Approximate values: calculated results with some random noise added.

Within approximate HSE06, the shift of ΔEv and ΔEc (Si − Si0.75Ge0.25) for C in place of Ge or Si at the interface of Si on Si0.75Ge0.25(001) (1.66×10¹⁴ per cm²) (remark: the alloy is an ordered stand-in) comes to about -0.02 eV.
The band offset shift (AlAs − GaAs) for Cl as an interstitial at the interface of AlAs on GaAs(001) (1.56×10¹⁴ per cm²), according to approximate r²SCAN, is 0.08 eV.
We report the approximate r²SCAN band offset shift (Si0.5Ge0.5 − Ge) for C_Ge or C_Si at the Si0.5Ge0.5/Ge(001) heterointerface (1.55×10¹⁴ per cm²) (remark: the alloy is an ordered stand-in) as -0.01 eV.
When iron substituted for aluminum or gallium at the interface between AlAs and the GaAs(001) substrate (1.56×10¹⁴ per cm²) is treated with approximate HSE06, the band offset shift (AlAs − GaAs) is 0.01 eV.
For the band offset shift (Al0.5Ga0.5As − GaAs) for the Al0.5Ga0.5As/GaAs(001) heterostructure with an interfacial As atom replaced by P (1.56×10¹⁴ per cm²), the approximate HSE06 value is 0.00 eV.
In the case of Sn substituting for Ge or Si at the Si/Si0.75Ge0.25(001) interface (1.66×10¹⁴ per cm²) (remark: the alloy is an ordered stand-in), the shift of ΔEv and ΔEc (Si − Si0.75Ge0.25) from approximate HSE06 is about 0.0 eV.
Applied to boron substituted for aluminum or gallium at the interface between Al0.25Ga0.75As and the GaAs(001) substrate (1.56×10¹⁴ per cm²), approximate r²SCAN gives the band offset shift (Al0.25Ga0.75As − GaAs) as about -0.01 eV.
Our approximate r²SCAN estimate of the band offset shift (Si0.5Ge0.5 − Ge) for C_Ge or C_Si at the Si0.5Ge0.5/Ge(001) heterointerface (1.55×10¹⁴ per cm²) (remark: the alloy is an ordered stand-in) is 0.01 eV.
Approximate r²SCAN predicts the band offset shift (Al0.25Ga0.75N − GaN) for the Al0.25Ga0.75N/GaN(0001) heterostructure with an interfacial N atom replaced by Sb (0.71×10¹⁴ per cm²) to be -0.1 eV.
System: the AlAs/GaAs(001) heterostructure with an interfacial As atom replaced by P (1.56×10¹⁴ per cm²); functional: approximate r²SCAN; band offset shift (AlAs − GaAs): about 0.01 eV.
For a system consisting of Bi in place of P at the interface of In0.5Al0.5P on In0.5Ga0.5P(001) (0.78×10¹⁴ per cm²), the approximate r²SCAN band offset shift (In0.5Al0.5P − In0.5Ga0.5P) is about 0.03 eV.
The band offset shift (GaP − Si) obtained with approximate r²SCAN for an interstitial O atom at the GaP-on-Si(001) interface (0.84×10¹⁴ per cm²) is 0.00 eV.
